Estimates from a network trained on simulations for real and hypothetical materials (not simulated directly):

With ML-r2SCAN+rVV10, we obtain for ThUZnIn [R-3m] a spin polarization of the current of -24 %. With ML-r2SCAN+rVV10, we obtain for trigonal InHfS2 [#164] a total density of states (TDOS) at EF of 0.36 per eV per atom. With ML-r2SCAN+rVV10 shifted to the HSE06 gap, we obtain for rhombohedral Cs4HgCl6 [#167] a static index of refraction (electronic only) of 1.7. With ML-r²SCAN, we obtain for BGO (Ge3Bi4O12) a phonon free energy Fph(200 K) of 46 meV atom⁻¹. Calculations on Ra3Sr3V6In2O24 [C2/m] with ML-r2SCAN shifted to the HSE06 gap + SOC yield an E_onset (direct absorption, α = 10/μm) of 5.1 eV. With ML-r²SCAN, we obtain for La3PS6 [Cmc21] a magnetization M of 0.00 μ_B/atom. Calculations on Y3S3Br2Cl [R3] with ML-r2SCAN+rVV10 yield an estimated SOC-corrected band gap of 3.2 eV. With ML-r2SCAN+rVV10, we obtain for a KCl(100)/hexagonal ZnS(10-10) [4H polytype] stack an interface dipole of -1.6 eV. Calculations on tetragonal HfTi3Fe4 [#123] with ML-r²SCAN yield a ρ·λ of 26 ×10⁻¹⁶ Ω m². With ML-r²SCAN, we obtain for orthorhombic Cs3MnO3Se [#42] a magnetic ordering temperature in the mean-field approximation of 9 K. With ML-r²SCAN, we obtain for orthorhombic Y2IrNiGe4 [#38] a total density of states (TDOS) at EF of 0.40 per eV per atom. Calculations on orthorhombic PrPtSn [#62] with ML-r²SCAN yield a cell volume per atom of 23 Å3/atom.